Calculated results with some random noise added

formula, system, theory, remark, result
monoclinic HfO2, complex of lutetium in place of one hafnium atom and niobium replacing a hafnium atom, approximate HSE06, -, binding energy (Fermi level at mid-gap) 0.13 eV
wurtzite GaN, complex of a carbon atom occupying a nitrogen site and substitutional phosphorus on the nitrogen sublattice, approximate HSE06, the host may rearrange around C_N(+3), complex binding energy for total charge +3 2.51 eV